Q: What does ML-DFT (r2SCAN) give for ZrMgN2 [Amm2]?
A: The average electron effective mass is 0.40 m₀.

Q: What does ML-DFT (r2SCAN) give for amorphous Cd0.65B0.07P0.28 (remark: a learned potential made the glass; the modulus is about 15% above a fully relaxed glass's)?
A: The tensile modulus is 46.0 GPa.

Q: What does ML-r2SCAN+rVV10 give for Pr2CCl2 [R-3m]?
A: The average electron effective mass is 0.54 m₀.

Task: estimate the ML-DFT (r2SCAN) result for a (1 0 -1) slab of Au2Mo10Ra2Cs6O37 [C2].
Answer: E_vac − E_VBM 5.97 eV

Task: estimate the ML-DFT (r2SCAN) result for the crystalline TlW/a-HfO2 interface (remark: a learned potential made the glass; this method failed a lab check).
Answer: effective workfunction Φ_eff 3.98 eV

Task: estimate the ML-hybrid DFT (HSE06) result for FeSr2Ge2O7 [P-421m].
Answer: ΔH_f -2.25 eV atom⁻¹

Task: estimate the ML-r2SCAN+rVV10 result for ordered BeTe0.8Se0.2 [P3m1].
Answer: ΔH_f -0.53 eV atom⁻¹

Q: What does ML-DFT (r2SCAN) give for Mn3In2Po3O18 [R32]?
A: The shear modulus is 57 GPa.

Task: estimate the ML model of a dielectric-dependent hybrid + SOC result for β-Al0.25In0.5Ga1.25O3/β-In0.25Ga1.75O3 on β-Ga2O3(001) (remark: this method failed a lab check).
Answer: VBO (first layer − the second layer) 0.17 eV

Q: What does ML-r2SCAN+D3 give for amorphous Si–Te (30 at.% Si and 70 at.% Te) (remark: a learned potential made the glass)?
A: The predicted electronic band gap ignoring tail states is 1.35 eV.

Task: estimate the ML-r2SCAN with hybrid band edges result for the a-Be0.5Hf0.5S0.91N0.39/Si interface (remark: a learned potential made the glass; this method failed a lab check).
Answer: conduction band offset (insulator relative to the semiconductor) 1.00 eV

Q: What does ML-DFT (r2SCAN) give for IrNi3LaB [P6/mmm]?
A: The incompressibility is 175 GPa.

Q: What does ML-DFT (r2SCAN) give for Rb3CuTi2O6 [C2/c]?
A: The incompressibility is 40.6 GPa.

Q: What does ML-r2SCAN+U give for BaFe2PtPb3O10 [Cmce]?
A: The shear modulus is 58 GPa.

Task: estimate the ML-DFT (r2SCAN) result for an isolated Ru solute atom in tantalum [Im-3m].
Answer: impurity solution energy relative to its pure element -1.34 eV

Task: estimate the ML-r2SCAN with HSE06 band edges result for Pd at the Zn position in Hf3ZnO8 [P21/c] (at the chemical potential limit most favorable to the defect) (remark: further charges may be stable).
Answer: defect formation energy E^f for a mid-gap Fermi level 0.49 eV